Estimated by a model fitted to DFT

BaF2(110) grown on Na2Te(111) | estimated r2SCAN+rVV10 | work of separation 0.57 J/m^2
Ti2InN(0001) grown on ZrB2(0001) | estimated r2SCAN+rVV10 | work of separation 7.95 J/m^2